Surrogate-model predictions for known or invented materials:

- Fe1 I1 In2 Se3 in #1: ML-r²SCAN V/N 30.6 A^3/atom
- intermetallic Re2AlGa2 in #70: ML-vdW-DF-cx V/N 14.6 A^3/atom
- Al9 Ga1 N2 Ni6 in #99: ML-GGA-PBEsol V/N 11.9 A^3/atom
- At1 B32 Li8 Ti12 in #166: ML-r²SCAN V/N 9.80 A^3/atom
- Mo2TaWN4 in Pmmn: ML-r²SCAN V/N 10.5 A^3/atom
- H1 N2 Ta3 in #160: ML-r²SCAN V/N 10.6 A^3/atom
- Al1 As1 Ge1 La4 N1 Sr2 in #156: ML-r2SCAN+rVV10 V/N 29.3 A^3/atom
- CdZn4S5 in Cmc21: ML-r²SCAN V/N 20.7 A^3/atom
- rubidium sodium hafnium oxide Rb3NaHf2O6 in #12: ML-r²SCAN V/N 15.3 A^3/atom
- intermetallic YMgIn2 in #62: ML-r²SCAN V/N 25.1 A^3/atom
- ZnMn2C2 in R3m: ML-r²SCAN V/N 10.3 A^3/atom
- Au7 Ge5 Mo2 V1 in #59: ML-r²SCAN V/N 17.4 A^3/atom